Estimates, from a fitted model

Columns: ML-estimated linear coefficient of thermal expansion [10⁻⁶/K]; ML-estimated Debye temperature [K]; ML-estimated heat of formation [eV/atom]
Ga6I = 17 230 -0.17
triclinic Ni0.0388Mn0.9312Mg0.02Ca0.01SiO3 [P-1] = 10 550 -2.75
ScSbPtO6 = 5.1 480 -1.97
Mo3Sb5.04Te1.96 = 10 290 -0.19
Nb0.6V1.4S5 = 13 270 -0.86
KCu2BiO6 = 16 280 -0.96
CrAsPH3O7 = 15 430 -1.74
arsenic nitride = 17 350 0.16